Estimates, from a fitted model

Columns: ML-estimated energy gap [eV]; ML-estimated shear modulus [GPa]; ML-estimated enthalpy of formation [eV per atom]
Rh2SO6 is 2.16, 53, -1.15
cubic Ge0.97Sn0.03Se (Fm-3m) is 0.81, 24.9, -0.26
Ba0.99Sr0.01Se is 3.53, 23.1, -2.33
Al0.9Zr0.1N is 5.45, 108, -1.65
AlVTe1.87S0.13O8 is 2.90, 39.7, -1.98
SrCd0.6Mg4.4Sb4 is 0.86, 22.2, -0.62
Na2MgGe2S6 is 2.98, 14.0, -0.98
Sc2Ge2S2O13 is 5.59, 54, -2.30